{"compound": "orthorhombic GeWSe₃S", "space_group": "No. 58", "method": "ML-r2SCAN+rVV10", "gap slope with pressure [meV/GPa]": -72}
{"compound": "monoclinic V₃NaO₈", "space_group": "No. 11", "method": "ML-r2SCAN", "gap slope with pressure [meV/GPa]": 3}
{"compound": "rhombohedral TiSe₂O₈", "space_group": "No. 146", "method": "ML-r2SCAN", "gap slope with pressure [meV/GPa]": 26}
{"compound": "monoclinic CuCr₃Ca₃Ba₂F₂₂", "space_group": "No. 14", "method": "ML-r2SCAN+U", "gap slope with pressure [meV/GPa]": -7}